This document contains no calculations or measurements, only machine-learned estimates of what each named method would give. Some random noise has been added.

The table lists the estimated HSE06 pair binding strength (energy by which the neutral pair lies below its separate neutral constituents) for Si (Fd-3m) containing the Cr-on-Si substitution and interstitial Hf as nearest neighbours as about 2.1 eV.
Estimated r2SCAN+rVV10 puts the impurity-modified work of separation for Co-ended CoSi(111) (FeSi structure) coated with Fe(110), with B at a coverage of 2/3 ML at the boundary (remark: this method has passed no lab check, and failed one on pairs that react) at 3.5 J/m2.
What does estimated r2SCAN give for the work of separation after relaxation of the Nb(110)/orthorhombic perovskite-type LaScO3(010) junction incorporating F at 6.1 atoms per nm² (remark: not checked against measurements)? 2.1 J/m2.
Q: What is the estimated HSE06 pair dissociation energy (energy needed to split the neutral pair into isolated neutral defects) for Fe on a host lattice site paired with the Ta_i defect at nearest-neighbour distance in silicon? A: 2.61 eV.
Checked the estimated HSE06 neutral-state binding energy for the nearest-neighbour pair of the Br-on-O substitution and an extra Cu atom between lattice sites in TiO2 (P42/mnm) and got -0.1 eV.
Modelling N at an interstitial site at the SiGe(110) face beneath a layer of Gd (remark: an idealized interface) with estimated r2SCAN, one finds that the interfacial dopant segregation energy is about -3.8 eV.
Our estimated r2SCAN+rVV10 estimate of the relaxed adhesion energy (work per area to split the interface, minimized over which surface keeps the impurity) for the W(110)/Si-ended 312 MAX-type Ti3SiC2(0001) junction incorporating Cl impurities at 4.9e14 cm⁻² (remark: this method has passed no lab check, and failed one on pairs that react) is about 1.61 J/m².
Estimated r2SCAN puts the relaxed work of adhesion for the V(110)/orthorhombic perovskite-type LaInO3(100) interface with an amount of B equivalent to 1/2 ML (remark: not checked against measurements) at 2.1 J/m².
